Machine-learning estimates, not calculations

{"formula": "Ti2GaN(0001) (P6_3/mmc)/KCl(110) (Fm-3m) junction", "xc": "estimated r2SCAN+rVV10", "remark": "this method failed a lab check: work of separation", "work per unit area to separate the interface into two free surfaces [J/m^2]": 0.56}
{"formula": "NiB(111) (Cmcm)/Ta2Si(112) (I4/mcm) junction", "xc": "estimated r2SCAN+rVV10", "work per unit area to separate the interface into two free surfaces [J/m^2]": 4.16}
{"formula": "Ir(111)–Al2O3(0001) (corundum structure) interface", "xc": "estimated r2SCAN+rVV10", "remark": "this method failed a lab check: a work of adhesion's change between two substrates", "reversible work per unit area to separate the interface into two free surfaces [J/m^2]": 1.05}
{"formula": "Ti2GaC(0001) (P6_3/mmc)/InTe(110) (Fm-3m) junction", "xc": "estimated r2SCAN+rVV10", "work per unit area to separate the interface into two free surfaces [J/m^2]": 2.94}
{"formula": "WC(10-10) (P-6m2)/Sr2In2O5(100) (Ima2) junction", "xc": "estimated r2SCAN+rVV10", "remark": "this method failed a lab check: work of separation", "work per unit area to separate the interface into two free surfaces [J/m^2]": 2.19}
{"formula": "Pm-3n Nb3Sn(100) on Cmcm Gd3NbO7(010)", "xc": "estimated r2SCAN+rVV10", "remark": "this method failed a lab check: work of separation", "work per unit area to separate the interface into two free surfaces [J/m^2]": 1.58}
{"formula": "MoS2(0001) (P6_3/mmc)/AgCoO2(0001) (P6_3/mmc) junction", "xc": "estimated r2SCAN+rVV10", "work per unit area to separate the interface into two free surfaces [J/m^2]": 1.09}
{"formula": "PtSn2(110) (Fm-3m)/TiO(001) (C2/m) junction", "xc": "estimated r2SCAN+rVV10", "work per unit area to separate the interface into two free surfaces [J/m^2]": 1.83}